Cd₂Hf₃O₈ (C2/m, No. 12); ML-r2SCAN + SOC; conduction-band spin-splitting coefficient α: 0.0000 eV Å
La2SrO4 (I4/mmm); ML-r2SCAN + SOC; conduction-band spin-splitting coefficient α: 0.0000 eV Å
Te6H8N4O2 (P21/c); ML-r2SCAN + SOC; conduction-band spin-splitting coefficient α: 0.0000 eV Å
Cs2AgInAs2 (Ibam); ML-r2SCAN + SOC; conduction-band spin-splitting coefficient α: 0.0000 eV Å
strontium selenate (P1̄, No. 2); ML-r2SCAN + SOC; conduction-band spin-splitting coefficient α: 0.0000 eV Å
Ba5GeS6 (C2/m); ML-r2SCAN + SOC; conduction-band spin-splitting coefficient α: 0.0000 eV Å
C₁₈H₁₀F₁₂I₂Cs₂ (P1̄, No. 2); ML-r2SCAN + SOC; conduction-band spin-splitting coefficient α: 0.0000 eV Å
Br₆Fr₂KSc (P2₁/c, No. 14); ML-r2SCAN + SOC; conduction-band spin-splitting coefficient α: 0.0000 eV Å
IrNbS₄ (Pmn2₁, No. 31); ML-r2SCAN + SOC; conduction-band spin-splitting coefficient α: 0.0995 eV Å
Cs₂Li₂O₄Sn (C2/m, No. 12); ML-r2SCAN + SOC; conduction-band spin-splitting coefficient α: 0.0000 eV Å
BeNNa (Cmce, No. 64); ML-r2SCAN + SOC; conduction-band spin-splitting coefficient α: 0.0000 eV Å
C₇H₈O₂S (P1̄, No. 2); ML-r2SCAN + SOC; conduction-band spin-splitting coefficient α: 0.0000 eV Å
Lu₂OS₂ (Ibam, No. 72); ML-r2SCAN + SOC; conduction-band spin-splitting coefficient α: 0.0000 eV Å
Ni₃P₂S₈ (Pca2₁, No. 29); ML-r2SCAN + SOC; conduction-band spin-splitting coefficient α: 0.0679 eV Å
BaCdCl2F2 (C2/m); ML-r2SCAN + SOC; conduction-band spin-splitting coefficient α: 0.0000 eV Å
C₈H₂O₃Cl₂ (P1̄, No. 2); ML-r2SCAN + SOC; conduction-band spin-splitting coefficient α: 0.0000 eV Å
BaF₅Sc (C2/c, No. 15); ML-r2SCAN + SOC; conduction-band spin-splitting coefficient α: 0.0000 eV Å
GeHgTe₄Tl₂ (I4̄2m, No. 121); ML-r2SCAN + SOC; conduction-band spin-splitting coefficient α: 0.2623 eV Å
Rb2Ag2ThS4 (C2/m); ML-r2SCAN + SOC; conduction-band spin-splitting coefficient α: 0.0000 eV Å
Bi₂MgO₅ (Pbca, No. 61); ML-r2SCAN + SOC; conduction-band spin-splitting coefficient α: 0.0000 eV Å
BaRuTaO6 (P312); ML-r2SCAN + SOC; conduction-band spin-splitting coefficient α: 0.1099 eV Å
Be₂CsF₈Ga (R3̄m, No. 166); ML-r2SCAN + SOC; conduction-band spin-splitting coefficient α: 0.0000 eV Å
C11H10ClN3O (P-1); ML-r2SCAN + SOC; conduction-band spin-splitting coefficient α: 0.0000 eV Å
C₁₂K₁₃NO₃RuSi (P1̄, No. 2); ML-r2SCAN + SOC; conduction-band spin-splitting coefficient α: 0.0000 eV Å